Surrogate-model predictions for materials that may not exist (not simulated directly).

Calculations on monoclinic ZnSiO3(110) on top of trigonal SrSb2O6(11-20) with ML-r2SCAN+rVV10 (remark: this method failed a lab check) yield an ideal work of separation (W_sep) of 1.4 J/m2.
With ML-r2SCAN+rVV10, we obtain for cubic Y2O3(110) on top of tetragonal ThSiO4(100) (remark: this method failed a lab check) an ideal work of separation (W_sep) of 1.5 J/m2.
With ML-r2SCAN+rVV10, we obtain for Fm-3m Rb2S(110) on Pm-3m BaSnO3(100) (remark: this method failed a lab check) an ideal work of separation (W_sep) of 1.1 J/m2.
Calculations on orthorhombic IrSi(011) on top of cubic BaZrO3(100) with ML-r2SCAN+rVV10 (remark: this method failed a lab check) yield an ideal work of separation (W_sep) of 1.7 J/m2.
With ML-r2SCAN+rVV10, we obtain for Fm-3m LiBr(100) on Pmc21 AlGaN2(010) [wurtzite (10-10)] (remark: this method failed a lab check) an ideal work of separation (W_sep) of 0.8 J/m2.
Calculations on cubic KMnF3(100) on top of tetragonal BiOI(001) with ML-r2SCAN+rVV10 (remark: this method failed a lab check) yield an ideal work of separation (W_sep) of 0.3 J/m2.
With ML-r2SCAN+rVV10, we obtain for tetragonal CuAl2(211) on top of orthorhombic ZnO2H2(001) (remark: this method failed a lab check) an ideal work of separation (W_sep) of 1.6 J/m2.
With ML-r2SCAN+rVV10, we obtain for C2/m ZnV2O6(201) on P42/mnm MgF2(101) (remark: this method failed a lab check) an ideal work of separation (W_sep) of 0.8 J/m2.
Calculations on Cmcm HfSi2(010) on P-31m CaSb2O6(10-11) with ML-r2SCAN+rVV10 (remark: this method failed a lab check) yield an ideal work of separation (W_sep) of 2.7 J/m2.
With ML-r2SCAN+rVV10, we obtain for cubic Na(100) on top of hexagonal Ta4AlC3(0001) (remark: this method failed a lab check) an ideal work of separation (W_sep) of 1.3 J/m2.
Calculations on R-3m PdCoO2(0001) on C2/c Ba2ZnO3(001) with ML-r2SCAN+rVV10 (remark: this method failed a lab check) yield an ideal work of separation (W_sep) of 1.9 J/m2.
With ML-r2SCAN+rVV10, we obtain for cubic TiIr3(110) on top of hexagonal Ru(10-10) (remark: this method failed a lab check) an ideal work of separation (W_sep) of 5.9 J/m2.
With ML-r2SCAN+rVV10, we obtain for cubic Si(111) on top of trigonal CaCd2As2(0001) (remark: this method failed a lab check) an ideal work of separation (W_sep) of 1.5 J/m2.
Calculations on P21/m ZrS3(001) on P4/nmm PbClF(001) with ML-r2SCAN+rVV10 (remark: this method failed a lab check) yield an ideal work of separation (W_sep) of 0.3 J/m2.
With ML-r2SCAN+rVV10, we obtain for cubic LaNi2(111) on top of orthorhombic Ag2SO4(111) (remark: this method failed a lab check) an ideal work of separation (W_sep) of 2.5 J/m2.
Calculations on Pna21 CdP2(100) on C2/m MgV2O6(10-1) with ML-r2SCAN+rVV10 (remark: this method failed a lab check) yield an ideal work of separation (W_sep) of 0.5 J/m2.